Estimates, from a fitted model

For each compound: ML-estimated volume per atom [Å³]; ML-estimated coefficient of thermal conductivity [W/(m K)]; ML-estimated Debye temperature [K]; ML-estimated melting temperature [K]; ML-estimated isotropic shear modulus [GPa]
Tl$_{11}$Ta$_{18}$ | 19.82 7.9 190 1758 48
KRbP2MoO9 | 15.45 1.79 330 1018 21
NaNdO$_2$ | 15.16 3.61 400 2110 49
Cs$_2$LiSiF$_6$ | 17.01 1.02 220 790 12
Er$_3$Ag$_3$HgS$_7$ | 21.9 0.69 210 1358 24
BaTa$_2$O$_{10}$ | 15.03 1.62 260 1193 25
CsHf3S4Br2 | 25.9 1.94 180 1530 20
Si$_7$H$_5$NO$_5$Sr | 14.36 2.74 390 897 22
K$_2$Na$_4$Pt$_3$N$_{12}$O$_{24}$ | 13.39 1.73 260 646 14
BaLi$_2$Nb$_2$O$_7$ | 12.20 1.80 480 1579 65
LuMgInSe$_4$ | 26.8 1.80 210 1454 19
Pd20Sn3B6 (space group Fm-3m) | 13.39 27.1 260 1419 50
GeH$_8$N$_2$Cl$_6$O | 14.90 0.91 230 373 6.5
ScZnBN | 11.13 28.8 580 1785 90
Na2Zn2Se3O9 | 14.34 1.52 310 861 20
Cd$_2$GeAs$_2$O$_7$ | 13.98 1.51 310 1101 29
NaH$_4$C$_6$N$_2$O$_5$ | 10.47 2.53 330 565 10
Mg$_{2.9}$Zn$_{0.1}$NCl$_3$ | 17.39 3.15 450 1231 38
Ti$_2$In$_2$O$_7$ | 11.31 2.46 530 1795 90
K$_2$Ti$_3$OF$_{12}$ | 14.02 1.30 340 847 21
CeB$_3$H$_9$N$_2$Cl$_3$ | 12.16 1.96 310 655 12
I$_2$O$_3$ | 18.17 1.93 200 614 17
NiZnCl$_4$ | 22.0 1.75 210 795 12
K$_4$BaSi$_3$O$_9$ | 16.25 1.32 370 1414 27